Output of a DFT surrogate for materials that may not exist

Cl vacancy in KSn2Cl5 [I4/mcm] was studied in ML-r2SCAN+rVV10 with HSE06 band edges (remark: further charges may be stable), where its (0/+) CTL above the VBM equals 2.77 eV.